# ML estimates for materials that may not exist (not first-principles results)

## GdAl4Si3Pd2Rh (P4/mmm), (103)-oriented surface
ML-r²SCAN results
work function φ: 4.3 eV